| Crystal | Space group | Functional | Remark | Highest zone-center phonon frequency [cm-1] |
|---|---|---|---|---|
| MgCaGa4Se8 | P-4 | ML-r2SCAN+rVV10 | without LO-TO splitting | 308 |